Estimates, from a fitted model

For each compound: ML-estimated lattice constant a [Å]; ML-estimated formation energy [eV/at.]; ML-estimated room-temperature thermal conductivity [W/(m K)]
MoK2F6 [P-3m1] is 5.717 -2.9 2.18
SnCa4C3 [P63/mmc] is 4.790 -0.31 7.4
Mg5As3ClO12 [P63/m] is 10.21 -2.4 3.33
Ni4In12La3 [P63/mmc] is 6.038 -0.47 23.5
AgNbN2 [R-3m] is 3.155 -0.49 7.9
NiDyPO [R-3m] is 3.782 -2.1 9.2
MnPPd0.4Rh0.6 [P-62m] is 6.54 -0.64 4.38
Ga3Zr3B5 [P63/mmc] is 3.575 -0.71 32.3
SrTi2Sb2O [P4/mmm] is 4.148 -1.5 2.04
K3Ta3Si2Se13 [P-62m] is 10.39 -0.9 0.71
Ba0.4Na0.528Li0.072Ti0.1Nb0.9O3 [Pm-3m] is 4.169 -2.9 1.75
Mn0.85Sc0.15N0.98 [Fm-3m] is 5.138 -0.68 11.1
Sn2In [Fm-3m] is 5.647 -0.03 37.1
Mn3PtO8 [Ia-3] is 6.38 -1.5 11.5
Nd4RhAu [F-43m] is 11.91 -0.57 1.25
Ga6IrFe [Im-3] is 7.14 -0.33 2.49
DySi2Pt2 [P4/nmm] is 4.172 -1.1 20.7
FeSi3Ru4 [P4/mmm] is 4.883 -0.48 11.8
Nb5Si2Ag [I4/mcm] is 7.82 -0.41 15.3
RhSn3DyO6 [R-3c] is 8.31 -2.1 2.23
Sm2As5F21 [P41212] is 8.88 -2.7 0.87
K5Se3 [I4/m] is 9.08 -1.3 1.22
TiTl2CdSe4 [I-42m] is 7.74 -0.73 0.442
Cu6LiBr6 [Pa-3] is 7.30 -0.64 0.68